crystal, space group, theory, result
La2Al3Au3, Ibam, ML-r2SCAN, elastic stiffness C33 133 GPa
FrInSe2, Fddd, ML-r2SCAN+rVV10 shifted to the HSE06 gap, index of refraction n for 589 nm light 2.31
Rb2Ge(OH)6, R-3, ML-r2SCAN shifted to the HSE06 gap, constringence 68
In5P3S3, Pmm2, ML-r2SCAN+rVV10 shifted to the HSE06 gap, static index of refraction (electronic only) 2.64
NaZr17Ga7Te13, P63/mmc, ML-r2SCAN, bare intraband plasma frequency ħω_p 1.91 eV
Ti10Si3As3, P-62m, ML-r2SCAN, elastic stiffness C13 75 GPa
LaRh4As3, P4/mmm, ML-r2SCAN, elastic anisotropy index Aᵁ 1.64
ordered Rb0.375K0.625H, R-3m, ML-r2SCAN, estimated smallest valence-to-conduction band separation at the same k-point 3.43 eV
Li4BaCu3F12, Im-3, ML-r2SCAN, ΔE to next CB (same spin) 0.01 eV
Mg3YCu3O6Cl2, I4mm, ML-r2SCAN+rVV10, μ_0M_s 0.008 T
BaPb5, P4/mmm, ML-r2SCAN, Young's modulus 27.6 GPa
TbPdPt, Fddd, ML-r2SCAN, elastic stiffness C44 46.0 GPa